ML estimates for real and hypothetical materials.

Calculations on cubic GdS4ScZn [Fd-3m] with ML-r²SCAN, quasi-harmonic to first order yield a mean linear thermal expansion coefficient at room temperature from r2SCAN of 8.3 ppm/°C.
With ML-r²SCAN, quasi-harmonic to first order, we obtain for tetragonal zinc germanate [I-4] a mean linear thermal expansion coefficient at room temperature from r2SCAN of 3.3 ppm/°C.
Calculations on orthorhombic Ga3Sc4Zn [P222_1] with ML-r²SCAN, quasi-harmonic to first order yield a mean linear thermal expansion coefficient at room temperature from r2SCAN of 13.2 ppm/°C.
Calculations on Cu2Ge3O8 [C2/m] with ML-r²SCAN, quasi-harmonic to first order yield a mean linear thermal expansion coefficient at room temperature from r2SCAN of 7.5 ppm/°C.
Calculations on cubic C4ScTi3 [Pm-3m] with ML-r²SCAN, quasi-harmonic to first order yield a mean linear thermal expansion coefficient at room temperature from r2SCAN of 6.7 ppm/°C.
With ML-r²SCAN, quasi-harmonic to first order, we obtain for hexagonal NdPdTl [P-62m] a mean linear thermal expansion coefficient at room temperature from r2SCAN of 15.1 ppm/°C.
With ML-r²SCAN, quasi-harmonic to first order, we obtain for cubic InNSc3 [Pm-3m] a mean linear thermal expansion coefficient at room temperature from r2SCAN of 8.7 ppm/°C.
Calculations on monoclinic CoCr3Mo2O20P4 [P2_1] with ML-r²SCAN, quasi-harmonic to first order yield a mean linear thermal expansion coefficient at room temperature from r2SCAN of 3.7 ppm/°C.
Calculations on hexagonal CFY2 [P6_3/mmc] with ML-r²SCAN, quasi-harmonic to first order yield a mean linear thermal expansion coefficient at room temperature from r2SCAN of 11.5 ppm/°C.
Calculations on ScSiB [P-6m2] with ML-r2SCAN yield a direction-averaged coefficient of linear thermal expansion (CLTE) at room temperature of 8.1 ppm/°C.
With ML-r²SCAN+U, we obtain for rhombohedral barium manganite [R-3m] a direction-averaged coefficient of linear thermal expansion (CLTE) at room temperature of 10.8 ppm/°C.
Calculations on monoclinic Ag2Ga2OSe3 [C2] with ML-r2SCAN yield a direction-averaged coefficient of linear thermal expansion (CLTE) at room temperature of 7.2 ppm/°C.